# Properties predicted by machine learning for possibly hypothetical materials (not calculations)

Calculations on a (100)-oriented SrPtTe surface (#198) with ML-RPBE yield an oxygen adsorption energy calculated with the RPBE functional of 0.42 eV.
Calculations on glassy Si₀.₇₇Sc₀.₁₄Al₀.₀₉O₁.₁₄₇N₀.₄₉₂ with ML-HSE06 hybrid DFT (remark: a learned potential made the glass) yield an estimated band gap Eg including band-tail states of 4.36 eV.
Calculations on the AlGaN₂ (0001̄)–TiB interface with ML-r2SCAN with HSE06 band edges (remark: this method failed a lab check) yield an electron Schottky barrier of 0.97 eV.
Calculations on Zr₅Sc₃Ti₄Zn₄Pt₁₈ (#156) with ML-r2SCAN meta-GGA yield a modulus of rigidity of 67 GPa.
With ML-r2SCAN meta-GGA, we obtain for a (112)-oriented CaAu₅Pb₂ surface (#123) a surface energy of 0.49 J/m^2.
With an ML model of a dielectric-dependent hybrid + SOC, we obtain for the PbTiO₃/Ca₀.₅Pb₀.₅SnO₃ heterojunction (substrate: LSAT(001)) (remark: this method failed a lab check) a hole barrier from PbTiO₃ into Ca₀.₅Pb₀.₅SnO₃ of 0.36 eV.
With ML-r2SCAN+rVV10, we obtain for glassy 79.5TeO₂-20.5Li₂O (mol%) (remark: a learned potential made the glass) an E_form of -1.38 eV atom⁻¹.
With ML-r2SCAN meta-GGA, we obtain for Th₂Ta₁₀Cr₄Ge₁₀B (#36) a modulus of rigidity of 105 GPa.
With ML-DFT (PBEsol), we obtain for CsZr4Zn5Bi2Pt9 (Cm) an intrinsic resistivity at 300 K of 50 μΩ-cm.
Calculations on the rhombohedral Al₆Ge₅ (101̄1)/monoclinic Ga₂O₃ (100) heterointerface with ML-r2SCAN+rVV10 with HSE06 band edges yield a hole barrier from Al₆Ge₅ into Ga₂O₃ of 3.86 eV.
Calculations on B₃AsSe₃ (#31) with ML-HSE06 hybrid DFT yield an estimated band gap Eg of 1.72 eV.
With ML-r2SCAN+rVV10, we obtain for Pd (001) deposited on K-terminated KMgF₃ (001) (cubic perovskite structure) (remark: this method failed a lab check) a reversible work per unit area to separate the interface into two free surfaces of 0.43 J/m^2.
With ML-r2SCAN+rVV10, we obtain for SnP₂F₈ (#12) an effective hole mass of 2.45 m_e.
With ML-r2SCAN with hybrid band edges, we obtain for a-Sn₀.₈Ge₀.₂O₂ deposited on 4H-SiC (remark: a learned potential made the glass; this method failed a lab check) a ΔEc (Sn₀.₈Ge₀.₂O₂ relative to 4H-SiC) of -1.84 eV.
With ML-r2SCAN meta-GGA, we obtain for Ag₃La₂RhO₆ (#8) an estimated band gap Eg of 1.34 eV.
With ML-r2SCAN meta-GGA, we obtain for the Ga₂AsP (001)–ErH₂ interface an areal energy density of the interface of -0.20 J/m^2.
Calculations on the GaP₀.₃₇₅Sb₀.₆₂₅/In₀.₅Al₀.₅As heterojunction (substrate: In₀.₈₇₅Al₀.₁₂₅As(001)) with ML-HSE06 + SOC (remark: this method failed a lab check) yield an electron barrier from GaP₀.₃₇₅Sb₀.₆₂₅ into In₀.₅Al₀.₅As of -0.10 eV.
Calculations on a (112)-oriented CeMgAl₂ZnAu₂ surface (#99) with ML-r2SCAN meta-GGA yield a vacuum work function of 3.90 eV.
With ML-r2SCAN+rVV10, we obtain for amorphous Bi65Ta24Zr11 oxide (remark: a learned potential made the glass) a Young's modulus of 61 GPa.
Calculations on SrPtP₂ (#63) with ML-r2SCAN meta-GGA yield an E_form of -0.98 eV atom⁻¹.
With ML-r2SCAN meta-GGA, we obtain for ScMnSi (#38) an ωp of 1.57 eV.
With ML-HSE06 hybrid DFT, we obtain for Cr₂Ti₂O₇ (#7) an estimated band gap Eg of 3.35 eV.
With ML-r2SCAN+rVV10, we obtain for glassy 55CaO-45SiO₂ (mol%) (remark: a learned potential made the glass) a Young's modulus of 73 GPa.
Calculations on C₁₃K₁₄FeO₅ (#2) with ML-r2SCAN+rVV10 yield an estimated band gap Eg of 1.60 eV.